Please note that all values here are machine-learned estimates of the indicated method's results, not actual calculations or measurements. Some random noise has been added.

The ML-predicted HSE06 hybrid DFT defect binding energy (pair and separate parts all uncharged, positive means bound) for the 1NN complex of H substituting for Mo with Li on the Te sublattice in 1L MoTe2 is 1.92 eV.
The predicted association energy (neutral pair from neutral constituents, positive = bound) for the Li_i-Ag_i complex in cubic gallium(III) arsenide, using ML-predicted HSE06 hybrid DFT, is about 0.8 eV.
According to ML-predicted HSE06 hybrid DFT, the complex binding energy (sum of the two neutral formation energies minus that of the neutral pair) for a single S vacancy and Mo on the W sublattice side by side in 1L WS2 equals about 0.7 eV.
[ML-predicted HSE06 hybrid DFT] The E$_{b}$ (positive if bound) for neutral pair from neutral constituents for the Na–Se complex (Na$_{Al}$–Se$_{O}$) in alpha-aluminum oxide (No. 167) is 1.3 eV.
For the Eb for neutral pair from neutral constituents (isolated defects minus complex) of interstitial Hf next to interstitial Pd in wurtzite AlN (P63mc), ML-predicted HSE06 hybrid DFT yields 2.5 eV.
The ML-predicted HSE06 hybrid DFT prediction for the association energy (energy released on pairing) for neutral pair from neutral constituents of Ge on Si's site next to interstitial Co in 3C-SiC (F-43m) is 0.42 eV.
